Surrogate-model predictions

According to ML-estimated HSE, an interstitial Be atom next to La replacing Hf in m-HfO$_{2}$ has a pair binding energy (isolated defects minus complex) for (La$_{Hf}$–Be$_{i}$)′ from La$_{Hf}$′ + Be$_{i}^{×}$ of 0.29 eV.
According to ML-HSE, W replacing Ge next to W replacing Ge in rutile GeO$_{2}$ has a pair binding energy (isolated defects minus complex) for neutral pair from neutral constituents of 0.74 eV.
According to ML-predicted HSE, Li on Al's site next to Ti on Al's site in α-Al2O3 [R-3c] has a pair binding energy (isolated defects minus complex) for (Li$_{Al}$–Ti$_{Al}$)′′′ from Li$_{Al}$′′ + Ti$_{Al}$′ of -0.91 eV.
According to ML-estimated HSE, Re replacing Mo next to Re replacing Mo in 2H-MoS$_{2}$ [P6$_{3}$/mmc, no. 194] has a pair binding energy (isolated defects minus complex) for (Re$_{Mo}$–Re$_{Mo}$)$^{••}$ from Re$_{Mo}^{•}$ + Re$_{Mo}^{•}$ of -0.55 eV.